Estimates, from a fitted model

For each compound: ML-estimated dielectric constant; ML-estimated average atomic volume [Å³]; ML-estimated characteristic Debye temperature [K]
K$_{3}$Co$_{4}$Ge$_{4}$RhO$_{15}$ | 8.2 14.27 370
EuSiPO$_{6}$ | 9.7 11.34 510
Rh$_{2}$TeS$_{2}$O$_{10}$ | 8.3 12.78 360
AlTa$_{3}$Sr$_{3}$O$_{12}$ | 24.8 13.16 410
Ba0.34Sr0.66TiO3 | 620 12.23 480
Mn$_{0.25}$Zn$_{0.75}$O | 8.7 12.36 390
Pr4ZnCd2Se4O5 | 16.9 19.73 270
SrHfP$_{2}$S$_{8}$ | 11.0 23.8 240